Estimates, from a fitted model

For each compound: ML-estimated elastic constant C44 [GPa]; ML-estimated formation enthalpy [eV per atom]
Sn₀.₂₂Ni₀.₇₈O (#225): 61 -1.26
CCo₂HoSb₂: 56 -0.38
Br₂KRb: 4.41 -2.03
MnO₆SrTe: 42.3 -2.03
Br₃CdK: 9.1 -1.48
Cs₈O₆Ti: 6.1 -1.80
Cl₄CsEr: 7.1 -2.57
K₂Se₀.₉S₀.₁Br₆: 9.2 -0.96